ScSi$_{2}$BiSe$_{2}$(01$\bar{1}$2) slab in R32 by ML-DFT-r2SCAN => IP 4.82 eV
glassy Ge$_{13}$Se$_{87}$ by an ML model of a learned potential => dens. 4.01 g/cm^3
Hf$_{3}$AlN$_{5}$ in I4$_{1}$/a by ML-DFT-r2SCAN => effective mass of electrons 0.48 m_e
V2RuSi6 in Fddd by ML-DFT-r2SCAN => shear modulus 162 GPa
ordered CdSe$_{0.5}$S$_{0.5}$ in P3m1 by ML-DFT-r2SCAN => average linear thermal expansion coefficient at 300 K 4.0 10⁻⁶/K
K3Ta6BiPt3O22 in Pmna, N on O's site by ML-DFT-HSE06 (remark: further charges may be stable) => acceptor level (0/1−) above E$_{v}$ 0.67 eV
YTlP$_{2}$Se$_{5}$S$_{2}$ in C2 by ML-r2SCAN+rVV10 => effective mass of electrons 0.85 m_e
Pd$_{3}$Sn/Ge (001) interface by ML-r2SCAN with HSE06 band edges (remark: this method failed a lab check) => n-type barrier height 0.62 eV
ThLaPo$_{3}$Se$_{11}$ in Ibca by ML-r2SCAN+rVV10 (remark: without LO-TO splitting) => ω$_{max}$(Γ) 243 cm-1
amorphous Si1O1.71As0.19 on monolayer WSe2 by ML-r2SCAN with hybrid band edges (remark: a learned potential made the glass; this method failed a lab check) => conduction-band offset (Si$_{1}$O$_{1.71}$As$_{0.19}$ minus WSe$_{2}$) 2.06 eV
Ga$_{4}$Co$_{3}$Fe(321) slab in Im$\bar{3}$m by ML-DFT-r2SCAN => work function 4.53 eV
MoRuScCdBa$_{4}$O$_{12}$ in Pmmn by ML-r2SCAN+U => predicted band gap 1.30 eV
NaK$_{2}$AsO$_{4}$(100) slab in P2$_{1}$/m by ML-DFT-PBEsol => IP 4.59 eV
glassy Y$_{0.4}$Si$_{0.22}$Nb$_{0.19}$Ca$_{0.19}$O$_{1.304}$N$_{0.267}$ by ML-r2SCAN with HSE06's shift (remark: a learned potential made the glass; this method failed a lab check) => predicted Tauc-plot optical bandgap 3.96 eV
R-3 Ba2BiSbO6(10-14) on Pnma MoO3(100) by ML-r2SCAN+rVV10 with HSE06 band edges => valence-band offset (Ba$_{2}$BiSbO$_{6}$ minus MoO$_{3}$) 2.69 eV
Zn$_{2}$MgSe$_{3}$ in Fdd2, magnesium self-interstitial (Mg$_{\mathrm{i}}$), under the most favorable growth conditions for the defect by ML-r2SCAN with HSE06 band edges (remark: further charges may be stable) => ΔH$_{f}$ (E$_{F}$ = E$_{VBM}$ + E$_{g}$/2) 1.43 eV